Estimated by a model fitted to DFT

* 4H-SiC, substitutional Al on the C site as a nearest neighbour of the Ni interstitial: ML-predicted HSE06 (remark: shallow levels aren't counted) position of the +1/0 level above the VBM 1.25 eV
* cubic Sc2O3 in Ia-3, As on O's site next to F on O's site: estimated HSE06 fixed-charge binding energy (q = 0) 0.61 eV
* monoclinic ZrO2 in P21/c, Fe on Zr's site next to Mg on Zr's site: ML-estimated HSE06 (remark: shallow levels aren't counted) CBM-referenced depth of ε(-1/-3) 3.4 eV
* InP in F-43m, Al migration by the interstitial mechanism, zinc-blende, charge +1: estimated r2SCAN migration enthalpy 1.2 eV
* Al2O3, Ga(i)^-1, corundum: ML-predicted r2SCAN energy barrier for diffusion (excluding formation) 1.66 eV
* monoclinic HfO2 in P21/c, N_i interstitial beside an extra, interstitial Li atom: ML-HSE06 (remark: shallow levels aren't counted) location of ε(0/-2) above the valence band edge 3.43 eV
* silicon, Cr_i interstitial paired with a Ni atom at an interstitial site: ML-HSE06 energy released by the reaction Cr_i(+1) + Ni_i(0) → Cr_i–Ni_i(+1) 0.22 eV
* zinc-blende ZnTe, diffusing Si interstitials, q = 0: estimated HSE06 migration barrier 0.56 eV